Approximate values from a learned model (not simulated directly).

We ran ML-r2SCAN+U on YbCrO$_3$ (space group Pnma, orthorhombic) and found that its mean sound speed is 3.96 km/s. When Li$_3$AlGeO$_5$ (space group Pna2$_1$, orthorhombic) is calculated with ML-r2SCAN, the mean sound speed is 4.49 km/s.